Predictions of a model fitted to DFT for materials that may not exist (not simulated directly):

[ML-HSE] monoclinic Cu2 O3 Si1 (space group P21): estimated bandgap = 2.3 eV
[an ML model of the study of adsorption in HSE06 (starting from r²SCAN+rVV10's structures)] orthorhombic As2 Ca1 Hg1 Sr1 (space group Cmc21), (311) slab: S adsorption energy (HSE06) = -0.9 eV
[ML-HSE] tetragonal ordered K0.5Na0.5Ga4Ag3Te8 (space group P422): estimated bandgap = 1.0 eV
[ML-r²SCAN] amorphous Fe52B23Co25 (remark: a learned potential made the glass): ΔEf = 0.0 eV per atom
[ML-r²SCAN] Au, single tin impurity atom: ΔH_sol (elemental solute reference) = 0.1 eV
[ML-HSE06 with spin-orbit coupling] CaRuSiSe5 (space group Pc): estimated bandgap = 1.3 eV
[ML-r²SCAN+rVV10 with HSE06 band edges] fcc Al(110)/cubic RbGeI3(110) (remark: this method failed a lab check): electron injection barrier = 0.4 eV
[ML-r²SCAN] monoclinic Fe7 Hg8 O16 Sr1 (space group C2/m), (010) slab: surface energy γ = 0.5 J/m^2
[ML-HSE] orthorhombic Hf1 O6 Pb2 (space group Cmmm): estimated bandgap = 1.6 eV
[ML-r²SCAN] ZnO(0001)–Y5Sn3 interface: interfacial energy per unit area (γ_int) = -4.1 J/m^2
[ML-r²SCAN with HSE06's shift] Bi0.36Te0.3Al0.26W0.08Ox glass (remark: a learned potential made the glass; this method failed a lab check): estimated Tauc bandgap Eg = 3.7 eV
[ML-r²SCAN] triclinic Li2 Mo1 Te3 (space group P1): mh = 1.2 m_e
[ML-HSE06 + spin-orbit coupling] interface of Al0.5Ga0.5As0.875Sb0.125 with InAlAs (In content 31.25%), pseudomorphic on InP(001) (remark: this method failed a lab check): conduction band offset (In0.3125Al0.6875As relative to Al0.5Ga0.5As0.875Sb0.125) = 0.1 eV
[ML-r²SCAN+rVV10] orthorhombic Cs2 Ge1 Se4 Zn1 (space group Pca21): elastic shear modulus = 10 GPa
[ML-r²SCAN+rVV10] Ca(111)/SiO2(111) (α-cristobalite type) (remark: this method failed a lab check): work of separation = 1.7 J/m^2
[ML-HSE06 + spin-orbit coupling] interface of Al0.375Ga0.625As0.5625Sb0.4375 with In0.6875Al0.25Ga0.0625As0.9375P0.0625, pseudomorphic on InP(001) (remark: this method failed a lab check): valence band offset (Al0.375Ga0.625As0.5625Sb0.4375 relative to In0.6875Al0.25Ga0.0625As0.9375P0.0625) = 0.3 eV
[ML-r²SCAN+rVV10 with HSE06 band edges] CuZn(110)/rock salt-type KBr(110): electron injection barrier = 2.6 eV
[ML-r²SCAN+rVV10] Cu(001)/Ti-terminated 211 MAX-type Ti2AlN(0001) (remark: this method failed a lab check): work of separation = 4.4 J/m^2
[ML-r²SCAN] rhombohedral Cs2 F12 Rb1 Rh3 (space group R-3m): effective mass of electrons = 5 m_e
[ML-r²SCAN] cubic Cr3 Rh2 Si1 (space group Fd-3m): ΔEf = -0.3 eV per atom
[ML-r²SCAN+rVV10] monoclinic Te3 W2 (space group P21/m): bulk modulus = 49 GPa
[ML-r²SCAN+rVV10 with HSE06 band edges] NbOF3 (space group P21/c), O vacancy (remark: further charges may be stable): charge-state transition level (0/+1) referenced to the VBM = 4.8 eV
[ML-HSE06 + spin-orbit coupling] interface of SiGe (Ge content 90.625%) with GeSn (Sn content 6.25%), pseudomorphic on Si0.03125Ge0.96875(001) (remark: this method failed a lab check): conduction band offset (Ge0.9375Sn0.0625 relative to Si0.09375Ge0.90625) = -0.1 eV
[ML-r²SCAN+rVV10] monolayer ZrS2 on As(0001): unrelaxed interfacial cleavage energy = 0.3 J/m^2